According to ML-r2SCAN with HSE06 band edges, the point defect Vac_Si in LiHgAl3Si3O12 in P6_3, no. 173 (remark: further charges may be stable) has an acceptor ionization energy (0/-) of 2.41 eV.

According to ML-HSE06, the point defect O_F in AgMoO3F in P-1, no. 2 (remark: further charges may be stable) has an acceptor ionization energy (0/-) of 0.92 eV.

According to ML-r2SCAN with HSE06 band edges, Li on Zn's site in Cu2ZnSiS4 in I-42m (remark: further charges may be stable) has an acceptor ionization energy (0/-) of 0.14 eV.

According to ML-HSE06, the point defect O_As in Ba2MgAs2 in Cmc2_1, no. 36 (remark: further charges may be stable) has an acceptor ionization energy (0/-) of 1.56 eV.